Surrogate-model predictions

compound & method & remark & result \\
\hline
FeAl$_{6}$(001) (Cmcm)/In(110) (I4/mmm) & ML-r2SCAN+rVV10 & - & ideal work of separation (W$_{sep}$) 1.65 J/m2 \\
CaSnO$_{3}$(001) with a Sb(0001) overlayer & ML-r2SCAN+rVV10 & this method failed a lab check: a work of adhesion's change between two substrates & separation work 0.44 J/m2 \\
Co$_{2}$MnSi(110) (Fm$\bar{3}$m)/Co$_{3}$O$_{4}$(111) (Fd$\bar{3}$m) & ML-r2SCAN+rVV10 & this method failed a lab check: work of separation & ideal work of separation (W$_{sep}$) 2.18 J/m2 \\
SrNbO$_{3}$(100) (Pnma)/LaCuOS(102) (P4/nmm) & ML-r2SCAN+rVV10 & this method failed a lab check: work of separation & ideal work of separation (W$_{sep}$) 1.47 J/m2 \\
Ni$_{5}$Ge$_{3}$(100) (C2)/Mg$_{2}$NF(001) (I4$_{1}$/amd) & ML-r2SCAN+rVV10 & this method failed a lab check: work of separation & ideal work of separation (W$_{sep}$) 1.56 J/m2 \\
YSi(111) (Cmcm)/TaB(111) (Cmcm) & ML-r2SCAN+rVV10 & - & ideal work of separation (W$_{sep}$) 3.37 J/m2 \\
Fd-3m YPt2(100) on P63/mmc MoS2(0001) & ML-r2SCAN+rVV10 & this method failed a lab check: work of separation & ideal work of separation (W$_{sep}$) 1.27 J/m2 \\
Zr-terminated SrZrO$_{3}$(101) with a RuAl(110) overlayer & ML-r2SCAN+rVV10 & this method failed a lab check: a work of adhesion's change between two substrates & separation work 1.53 J/m2 \\